Estimates from a network trained on simulations for materials that may not exist:

We ran ML-r²SCAN on a neutral O vacancy in orthorhombic SnOS in Pnma, No. 62 (oxygen chemical potential at its upper limit) and found that its defect formation energy is 3.25 eV.
When a Pt(110)/BiTi8O7(010) junction is calculated with ML-r2SCAN+rVV10 (remark: this method failed a lab check), the separation work is 3.80 J m⁻².